ML-DFT-r2SCAN predicts that a-SiO2/(P,Zr)Ox/a-HfO2 (P:Zr = 50:50 in the interlayer) (remark: a learned potential made the glass; this method failed a lab check; the HfO2 is largely crystalline) has a threshold shift of -0.293 V. ML-DFT-r2SCAN gives a-SiO2/(Dy,Mo)Ox/a-HfO2 (Dy:Mo = 50:50 in the interlayer) (remark: a learned potential made the glass; this method failed a lab check; the HfO2 is largely crystalline) a threshold shift of -0.237 V. ML-DFT-r2SCAN predicts that a-SiO2/(Dy,Y)Ox/a-HfO2 (Dy:Y = 75:25 in the interlayer) (remark: a learned potential made the glass; this method failed a lab check; the HfO2 is largely crystalline) has a threshold shift of -0.388 V. ML-DFT-r2SCAN gives a-SiO2/(B,Mo)Ox/a-HfO2 (B:Mo = 50:50 in the interlayer) (remark: a learned potential made the glass; this method failed a lab check; the HfO2 is largely crystalline) a threshold shift of -0.224 V. ML-DFT-r2SCAN predicts that a-SiO2/(Mo,W)Ox/a-HfO2 (Mo:W = 75:25 in the interlayer) (remark: a learned potential made the glass; this method failed a lab check; the HfO2 is largely crystalline) has a threshold shift of -0.223 V. ML-DFT-r2SCAN gives amorphous SiO2/HfO2 with an oxide layer of 75% Ce and 25% Pm (remark: a learned potential made the glass; this method failed a lab check; the HfO2 is largely crystalline) a threshold shift of -0.488 V. ML-DFT-r2SCAN predicts that a-SiO2/(Mg,Cs)Ox/a-HfO2 (Mg:Cs = 75:25 in the interlayer) (remark: a learned potential made the glass; this method failed a lab check; the HfO2 is largely crystalline) has a threshold shift of -0.841 V. ML-DFT-r2SCAN predicts that a-SiO2/(La,Be)Ox/a-HfO2 (La:Be = 50:50 in the interlayer) (remark: a learned potential made the glass; this method failed a lab check; the HfO2 is largely crystalline) has a threshold shift of -0.360 V.